According to ML-r²SCAN, orthorhombic Ru$_2$ScTa$_3$ in #65 has a free-carrier plasma frequency of 3.68 eV.

At the ML-r2SCAN+rVV10 with HSE06 band edges level, sodium on the arsenic site in orthorhombic Li$_3$Na$_3$As$_2$ in #64 (remark: further charges may be stable) shows a (+/0) CTL above the VBM of 0.97 eV.

At the ML-r2SCAN+rVV10 level, amorphous 54TiO$_2$–46WO$_3$ (mol%) (remark: a learned potential made the glass) shows an energy of formation ΔE$_f$ of -2.72 eV per atom.

At the ML-r2SCAN+rVV10 with HSE06 band edges level, cubic titanium nickel tin (100) contacted by trigonal Co$_2$AlSi$_2$(01$\bar{1}$1) (remark: this method failed a lab check) shows a Schottky barrier Φ$_n$ of 0.06 eV.

At the ML-r²SCAN level, BaPr2PdO5 in P4/mbm shows an E$_{form}$ of -2.85 eV per atom.

According to ML-r²SCAN, a (111)-oriented triclinic Hf$_2$Sc$_6$N$_7$ surface in #2 has an E$_{surf}$ of 1.56 J/m².

According to ML-r2SCAN+rVV10, a-Sb$_{51}$As$_{15}$S$_{14}$Se$_{20}$ (remark: a learned potential made the glass) has an energy of formation ΔE$_f$ of -0.03 eV per atom.

At the ML-HSE06+SOC level, Ge0.96875Sn0.03125/Hg0.0625Mg0.9375S0.9375Te0.0625 on GaAs(001) (remark: this method failed a lab check) shows a valence-band edge of Ge$_{0.96875}$Sn$_{0.03125}$ above that of Hg$_{0.0625}$Mg$_{0.9375}$S$_{0.9375}$Te$_{0.0625}$ of 2.27 eV.

According to ML-DD-RSH-CAM, sulfur replacing chlorine in orthorhombic beryllium chloride in #72 (remark: further charges may be stable) has an acceptor ionization energy (0/-) of 4.98 eV.

According to ML-r²SCAN, Lu3Si5 on 3C-SiC(110) has an interface energy per unit area of 1.78 J/m².

At the ML-r2SCAN+rVV10 level, trigonal Ca$_5$As$_2$ in #147 shows an estimated energy gap of 0.00 eV.

According to ML-r2SCAN with HSE06's shift, amorphous 42GeO$_2$–23SnO$_2$–22SiO$_2$–13ZrO$_2$ (mol%) (remark: a learned potential made the glass; this method failed a lab check) has an estimated E$_{Tauc}$ of 4.27 eV.

According to ML-r2SCAN+rVV10, amorphous Hf58Ag42 oxide (remark: a learned potential made the glass) has a Young's modulus E of 105 GPa.

At the ML-r²SCAN level, Ti-doped Ni at 800 K shows a GB segregation free energy of -0.38 eV.

According to ML-r²SCAN, W$_{88}$Ge$_5$Si$_7$ amorphous alloy (remark: a learned potential made the glass; the modulus is about 15% above a fully relaxed glass's) has a Young's modulus E of 222 GPa.

At the ML-r²SCAN level, the (001) surface of Mg2CdS3 in P-4m2 shows a VBM depth below vacuum of 6.25 eV.

At the ML model of a dielectric-dependent hybrid+SOC level, AgNbO3/Ba0.5Pb0.5TiO3 on YInO3(001) (remark: this method failed a lab check) shows a conduction-band edge of Ba$_{0.5}$Pb$_{0.5}$TiO$_3$ above that of AgNbO$_3$ of 0.37 eV.

According to ML-r²SCAN, a (110)-oriented orthorhombic AlMgB$_6$ surface in #64 has a VBM depth below vacuum of 4.28 eV.

At the ML-GGA-PBEsol level, Ba2SrTi15Os12 in F-43m shows an incompressibility of 143 GPa.

At the ML-HSE level, a (12$\bar{3}$2)-oriented rhombohedral nickel gallate surface in #160 (from the bulk band edges) shows a VBM depth below vacuum of 6.72 eV.

At the ML-r²SCAN level, La2Rh4AgAl3 in P-4m2 shows an estimated energy gap of 0.00 eV.

According to ML-r²SCAN, a (0001)-oriented rhombohedral Tl$_2$Hf$_8$C$_7$ surface in #166 has a vacuum work function of 4.35 eV.

At the ML model of a dielectric-dependent hybrid+SOC level, the PbTi$_{0.5}$Sn$_{0.5}$O$_3$/AgSb$_{0.25}$Ta$_{0.75}$O$_3$ heterojunction grown on NdGaO$_3$(001) (remark: this method failed a lab check) shows a conduction-band edge of AgTa$_{0.75}$Sb$_{0.25}$O$_3$ above that of PbSn$_{0.5}$Ti$_{0.5}$O$_3$ of -0.10 eV.

At the ML-r²SCAN level, rhombohedral Al$_7$P$_3$ in #148 shows an estimated energy gap of 0.00 eV.

At the ML-HSE level, tetragonal Co$_2$BaAsN in #107 shows an estimated energy gap of 0.00 eV.

According to ML-r²SCAN, rhombohedral VLiF$_6$ in #148 has an optical dielectric constant calculated with r2SCAN of 2.55.

According to ML-HSE06+D3, orthorhombic CdAg$_2$SiSeS$_3$ in #31 has an estimated energy gap of 2.00 eV.

At the ML-r²SCAN level, orthorhombic CuLi$_6$Si$_3$F$_{21}$ in #51 shows a static k value of 6.54.

According to ML-r2SCAN with hybrid band edges, gallium nitride covered by a-Ta$_{0.8}$In$_{0.2}$O$_{2.3}$ (remark: a learned potential made the glass; this method failed a lab check) has a conduction band offset (CBO, Ta$_{0.8}$In$_{0.2}$O$_{2.3}$ relative to GaN) of 1.04 eV.

According to ML-r²SCAN, a (10$\bar{1}$0)-oriented trigonal Mo$_2$TlKO$_8$ surface in #164 (from the bulk band edges) has a VBM depth below vacuum of 9.13 eV.

According to ML-r2SCAN+rVV10, tetragonal K$_3$FTe in #123 has a conduction-band effective mass of 0.34 mₑ.

According to ML-r2SCAN+rVV10, a-Sb$_{37}$Ge$_9$Te$_{54}$ (remark: a learned potential made the glass) has an energy of formation ΔE$_f$ of 0.03 eV per atom.